{"compound": "Cs3OCl", "space_group": "P63/mmc", "method": "ML-r²SCAN+rVV10 and r²SCAN", "electron Fröhlich coupling constant": 3.10}
{"compound": "MoNb2O8", "space_group": "P1", "method": "ML-r²SCAN+rVV10 and r²SCAN", "electron Fröhlich coupling constant": 2.43}